- C(0001) (P6_3/mmc) on Ga2AsP(100) (P-4m2) [zincblende (110)], coincidence cell 4: ML-r2SCAN+rVV10 with HSE06 band edges (remark: this method failed a lab check) electron barrier height 1.0 eV
- GeSe2 (space group Fdd2), Al on Ge's site: ML-hybrid DFT (HSE06) (remark: further charges may be stable) (0/-) defect level above the top of the valence band 0.6 eV
- RuAl(110) on a trigonal boria-structured B2O3(01−11) substrate: ML-r2SCAN+rVV10 (remark: this method failed a lab check) work of separation 0.5 J m⁻²
- I-42d ZnGeP2(100) on R-3m Al4C3(0001): ML-r2SCAN+rVV10 with HSE06 band edges valence band discontinuity ΔE_v (positive if higher in ZnGeP2) 0.2 eV
- Hf6MnSn2 (space group P-62m): ML-DFT (r2SCAN) predicted energy gap 0.0 eV
- ordered Hg0.2Mg0.8Te (space group I-4m2): ML-r2SCAN+rVV10 compression modulus 40 GPa
- Ti5Mn (space group Cmmm), (110)-oriented surface: ML-DFT (r2SCAN) surface energy γ 2.1 J m⁻²
- CoVO4 (space group I4_1/amd): ML-hybrid DFT (HSE06) static relative permittivity 16